compound  symmetry  method  average linear thermal expansivity at room temperature [10⁻⁶/K]
La15Sc4Zn4Ni39  C2/c  ML-r²SCAN  12